Values estimated by a neural network for real and hypothetical materials (not calculations):

| formula | functional | remark | separation energy per unit area [J/m²] |
|---|---|---|---|
| bilayer Cd(OH)₂ | ML-r²SCAN+rVV10 | this method failed a lab check | 0.549 |
| bilayer SrI2 | ML-r²SCAN+rVV10 | this method failed a lab check | 0.180 |
| bilayer La2PI2 | ML-r²SCAN+rVV10 | this method failed a lab check | 0.207 |
| bilayer Sr₃Fe₂O₅Br₂ | ML-r²SCAN+rVV10 | this method failed a lab check | 0.317 |
| bilayer Nb₃CrSe₈ | ML-r²SCAN+rVV10 | this method failed a lab check | 0.358 |
| bilayer VMnTe₃ | ML-r²SCAN+rVV10 | this method failed a lab check | 0.376 |
| bilayer Mg2Al2S5 | ML-r²SCAN+rVV10 | this method failed a lab check | 0.246 |
| bilayer WSSe | ML-r²SCAN+rVV10 | this method failed a lab check | 0.353 |
| bilayer MoS₃ | ML-r²SCAN+rVV10 | this method failed a lab check | 0.316 |
| bilayer Ga₂Te₂Se | ML-r²SCAN+rVV10 | this method failed a lab check | 0.253 |
| bilayer HfNCl | ML-r²SCAN+rVV10 | this method failed a lab check | 0.251 |
| bilayer WFeCl₅ | ML-r²SCAN+rVV10 | this method failed a lab check | 0.214 |
| bilayer PtI4 | ML-r²SCAN+rVV10 | this method failed a lab check | 0.267 |
| bilayer PrOI | ML-r²SCAN+rVV10 | this method failed a lab check | 0.251 |
| bilayer AcAgP₂Se₆ | ML-r²SCAN+rVV10 | this method failed a lab check | 0.264 |
| bilayer TmO(OH) | ML-r²SCAN+rVV10 | this method failed a lab check | 0.751 |
| bilayer MoAg₂Se₄ | ML-r²SCAN+rVV10 | this method failed a lab check | 0.290 |
| bilayer Cu₂PdS₄ | ML-r²SCAN+rVV10 | this method failed a lab check | 0.461 |
| bilayer NbOsSe4 | ML-r²SCAN+rVV10 | this method failed a lab check | 0.366 |
| bilayer ThTe₃ | ML-r²SCAN+rVV10 | this method failed a lab check | 0.294 |
| bilayer AsCBr | ML-r²SCAN+rVV10 | this method failed a lab check | 0.216 |
| bilayer MgCl₂ | ML-r²SCAN+rVV10 | this method failed a lab check | 0.168 |
| bilayer V₂Te₂O₇F₂ | ML-r²SCAN+rVV10 | this method failed a lab check | 0.795 |
| bilayer CoC2N2S2 | ML-r²SCAN+rVV10 | this method failed a lab check | 0.219 |
| bilayer Zn₃In₂Se₆ | ML-r²SCAN+rVV10 | this method failed a lab check | 0.352 |
| bilayer LaIBr₂ | ML-r²SCAN+rVV10 | this method failed a lab check | 0.236 |
| bilayer RbI(H₂N)₂ | ML-r²SCAN+rVV10 | this method failed a lab check | 0.341 |
| bilayer ScPSe₄ | ML-r²SCAN+rVV10 | this method failed a lab check | 0.249 |
| bilayer Hf₃TaCl₈ | ML-r²SCAN+rVV10 | this method failed a lab check | 0.247 |
| bilayer PtI₂O₆ | ML-r²SCAN+rVV10 | this method failed a lab check | 0.770 |
| bilayer Y2Te2S | ML-r²SCAN+rVV10 | this method failed a lab check | 0.271 |
| bilayer NbAuTe₃ | ML-r²SCAN+rVV10 | this method failed a lab check | 0.352 |